The numbers that follow are not calculations or measurements: all are machine-learned estimates of what the specified method would give. Some random noise has been added.

According to ML-predicted r2SCAN+rVV10, the relaxed work of separation (cost per unit area of detaching the film, with the impurity on the more favourable face) for an interface holding an amount of Cl equivalent to 2/3 ML between Au(001) and V-terminated VB2(0001) (remark: this method has passed no lab check, and failed one on pairs that react) equals about 0.6 J m⁻².
Within ML-predicted r2SCAN meta-GGA, the relaxed interfacial work of separation for the interface between Al3Sc(111) and ZrC(001) containing F at 12.8 atoms per nm² (remark: not checked against measurements) comes to 0.8 J m⁻².
[ML-predicted r2SCAN meta-GGA] The work of separation (relaxed, with the impurity staying on whichever surface gives the lower energy) for the interface between Ti(0001) and TiB(210) containing 1.3e15 atoms/cm² of Al (remark: not checked against measurements) is 3.50 J m⁻².
Result for the Cu3Au(111)-on-tetragonal zirconia-type ZrO2(101) interface carrying Cl at a dose of 8.1e14 cm^-2 (remark: not checked against measurements), ML-predicted r2SCAN meta-GGA level, interfacial work of separation (both surfaces relaxed, impurity retained by the one that binds it more strongly): about 0.1 J m⁻².
In this work, the relaxed film-substrate work of separation for the Cu(111)/corundum-type In2O3(0001) junction incorporating a sheet density of 7.6e14 C atoms per cm² (remark: this method failed a lab check: a work of adhesion's change between two substrates) at the ML-predicted r2SCAN+rVV10 level is 1.4 J m⁻².
Modelling the W(110)-on-B-terminated Mo2B(001) interface carrying Cr at a dose of 6.5e14 cm^-2 (remark: not checked against measurements) with ML-predicted r2SCAN meta-GGA, one finds that the relaxed separation energy per unit area is 3.83 J m⁻².
If you need the work of separation (relaxed, with the impurity staying on whichever surface gives the lower energy) for Bi(0001) bonded to MoN-terminated MoN(11-20) with 1.1e15 atoms/cm² of C in between (remark: not checked against measurements), ML-predicted r2SCAN meta-GGA gives 0.4 J m⁻².
We consider the Bi(0001)-on-tetragonal zirconia-type ZrO2(101) interface carrying 13.2 atoms of Cl per square nanometre (remark: this method failed a lab check: a work of adhesion's change between two substrates), for which the ML-predicted r2SCAN+rVV10 relaxed work of separation (impurity left on the energetically preferred surface) is about 0.3 J m⁻².
Estimated film-substrate work of separation (including relaxation, with the impurity remaining on the surface where it is more stable) for Cr(110) on NaF(001) with 8.0 atoms of Mn per square nanometre trapped beneath the film (remark: not checked against measurements) (ML-predicted r2SCAN meta-GGA): 0.88 J m⁻².
Checked the ML-predicted r2SCAN meta-GGA relaxed interfacial work of separation for V(110)/PbF2(111) with Mg at 0.53 monolayer coverage between film and substrate (remark: not checked against measurements) and got 1.69 J m⁻².
ML-predicted r2SCAN+rVV10 | a film of Bi(0001) on C49-type TiSi2(010) with 10.6 C atoms per square nanometre at the interface (remark: this method has passed no lab check, and failed one on pairs that react) | separation energy per unit area (after relaxation, impurity kept on the side that minimizes the energy) | 0.4 J m⁻²
System: an overlayer of CuPd(110) on YF3(001) with H at a coverage of 0.64 ML at the buried interface (remark: not checked against measurements); functional: ML-predicted r2SCAN meta-GGA; relaxed work of separation: about 0.2 J m⁻².
ML-predicted r2SCAN meta-GGA predicts the film-substrate work of separation (including relaxation, with the impurity remaining on the surface where it is more stable) for Au(001) deposited over C at a coverage of 1/3 ML on WO3(001) (remark: not checked against measurements) to be 0.36 J m⁻².
The ML-predicted r2SCAN+rVV10 result for the impurity-modified work of separation of Cu(001) deposited over B at 4.5 atoms per nm² on baddeleyite-type ZrO2(-111) (remark: this method failed a lab check: a work of adhesion's change between two substrates) is 1.4 J m⁻².
When the Al(001)/Ti-terminated TiB2(0001) stack with 13.7 atoms of S per square nanometre between the layers (remark: this method has passed no lab check, and failed one on pairs that react) is treated with ML-predicted r2SCAN+rVV10, the relaxed film-substrate work of separation is 1.5 J m⁻².
For the film-substrate work of separation (including relaxation, with the impurity remaining on the surface where it is more stable) for the Al3Sc(111)/C49-type TiSi2(111) stack with 12.6 atoms of H per square nanometre between the layers (remark: this method has passed no lab check, and failed one on pairs that react), the ML-predicted r2SCAN+rVV10 value is about 1.15 J m⁻².
